Estimated by a model fitted to DFT

With ML-r²SCAN+rVV10, we obtain for C2/m TaSb2(20-1) on Pm-3m ErMg(110) a work of separation of 2.2 J/m². With ML-r²SCAN+rVV10, we obtain for the R-3m RbHoSe2(10-14)/P6_3mc beryllium oxide (10-10) interface a work of separation of 0.7 J/m². With ML-r²SCAN+rVV10, we obtain for Cmcm NbB(010) on P63/mmc Al5C3N(0001) (remark: this method failed a lab check: work of separation) a work of separation of 2.3 J/m². Calculations on P4/mbm YB4(100) on P-62m CaAgP(10-10) with ML-r²SCAN+rVV10 (remark: this method failed a lab check: work of separation) yield a work of separation of 3.3 J/m².